These calculated values have been blurred a little, so none is exact

According to approximate HSE06, Ca on Al's site next to Cl on O's site in alpha-Al2O3 (R-3c) has an association energy (Ca_Al⁺¹ + Cl_O⁺¹ ⇌ (Ca_Al-Cl_O)⁺², positive means attraction) of 0.9 eV. At the approximate HSE06 level, a defect pair of an Al dopant on a Zr site and a N dopant on an O site in Hf1 O4 Zr1 (No. 7) (ordered alloy) (remark: the host may rearrange around Al_Zr–N_O(+4); the host may rearrange around Al_Zr(+1); the host may rearrange around N_O(+7); N_O(+7) may not be converged) shows an association energy (Fermi level at the host's own trapped hole's level, positive means attraction) of 1.97 eV. According to approximate HSE06, a defect pair of a F dopant on a C site and a Sc dopant on a Si site in 4H-SiC (No. 186) has an association energy (F_C⁺¹ + Sc_Si⁻¹ ⇌ (F_C-Sc_Si)⁰, positive means attraction) of 1.41 eV. At the approximate HSE06 level, a defect pair of a Si dopant on a Zr site and a Ta dopant on a Zr site in m-ZrO2 (remark: some electrons of Si_Zr–Ta_Zr(-2) may be the host's own) shows a (−1/−2) charge transition level above the VBM of 4.99 eV. At the approximate HSE06 level, a defect pair of a B dopant on a Si site and Li in an interstitial position in low quartz (SiO2) (remark: the host may rearrange around B_Si–Li_i(-2); some electrons of B_Si–Li_i(-2) may be the host's own; B_Si–Li_i(-2) may not be converged; the host may rearrange around Li_i(-1)) shows an association energy (B_Si⁻¹ + Li_i⁻¹ ⇌ (B_Si-Li_i)⁻², positive means attraction) of 0.46 eV. According to approximate HSE06, interstitial H next to interstitial H in monoclinic HfO2 (P21/c) has an association energy (H_i⁻¹ + H_i⁺¹ ⇌ (H_i-H_i)⁰, positive means attraction) of 1.16 eV. According to approximate HSE06, a defect pair of a Cd dopant on a Ga site and a Mg dopant on a Ga site in wurtzite GaN has an association energy (neutral pair from neutral constituents, positive means attraction) of 0.25 eV. At the approximate HSE06 level, C on O's site next to Mg on Ga's site in beta-Ga2O3 (C2/m) shows an association energy (C_O⁰ + Mg_Ga⁻¹ ⇌ (C_O-Mg_Ga)⁻¹, positive means attraction) of -1.3 eV.